Calculated results with some random noise added

Task: estimate the approximate HSE06 result for W on the In sublattice with substitutional N on the O site as its nearest neighbour in InGaZnO4 in P2/m (an ordered alloy) (remark: N_O–W_In(+5) is lower with its parts further apart; the host may rearrange around N_O–W_In(+5); N_O–W_In(+5) may not be converged).
Answer: transition level above valence band (+5/+2) 0.5 eV

Q: What does approximate HSE06 give for the nearest-neighbour pair of a single C atom replacing O and C at a site normally held by O in α-Al2O3 (remark: C_O–C_O(+4) may not be converged; the host may rearrange around C_O–C_O(+4); a level of C_O–C_O may be missing)?
A: The ε(+4/+2) referenced to the valence band edge is 2.11 eV.